crystal & functional & remark & n-SBH [eV] \\
\hline
I4/m Hf$_{5}$Te$_{4}$(110)/Cmc2$_{1}$ Ca$_{3}$Ti$_{2}$O$_{7}$(100) interface & ML-r²SCAN+rVV10 with HSE06 band edges & this method failed a lab check & 0.3 \\
P6$_{3}$/mmc Ti$_{2}$InN(0001)/F-43m AlAs(110) interface & ML-r²SCAN+rVV10 with HSE06 band edges & this method failed a lab check & 0.5 \\
P6/mmm AlB2(10-11) on P4/nmm LaOF(001) & ML-r²SCAN+rVV10 with HSE06 band edges & this method failed a lab check & 2.8 \\
Fm-3m NdSe(100)/I4/mmm BaO$_{2}$(001) interface & ML-r²SCAN+rVV10 with HSE06 band edges & this method failed a lab check; 4f levels left out & 1.1 \\
Fm-3m Al(100) on Fm-3m CaO(100) & ML-r²SCAN+rVV10 with HSE06 band edges & this method failed a lab check & 1.7 \\
Fm-3m Cu(110)/Amm2 La$_{4}$O$_{4}$Se$_{3}$(010) interface & ML-r²SCAN+rVV10 with HSE06 band edges & this method failed a lab check & 0.6 \\
Cmcm SrSn(010)/I-42m Cu$_{2}$WS$_{4}$(001) interface & ML-r²SCAN+rVV10 with HSE06 band edges & this method failed a lab check & 0.4 \\
Fd-3m LiZn(100) on Fm-3m MgO(100) & ML-r²SCAN+rVV10 with HSE06 band edges & this method failed a lab check & 2.5 \\
P63mc MoN(10-10) on Fd-3m ZnGa2O4(110) & ML-r²SCAN+rVV10 with HSE06 band edges & this method failed a lab check & 0.6 \\
P63/mmc Tb(10-10) on P212121 GeF2(101) & ML-r²SCAN+rVV10 with HSE06 band edges & this method failed a lab check; 4f levels left out & 1.8 \\
P-6m2 LiPd(10-10)/I4$_{1}$/amd YVO$_{4}$(110) interface & ML-r²SCAN+rVV10 with HSE06 band edges & this method failed a lab check & 0.4 \\
I4/mcm W$_{5}$Si$_{3}$(100)/Fd-3m C(110) interface, fit 2 & ML-r²SCAN+rVV10 with HSE06 band edges & this method failed a lab check & 4.1 \\